Values estimated by a neural network (not calculations)

| formula | symmetry | functional | estimated band gap [eV] |
|---|---|---|---|
| Ca12Ge3Mo6Sr3Zn10 | P-3m1 | ML-r²SCAN | 0.00 |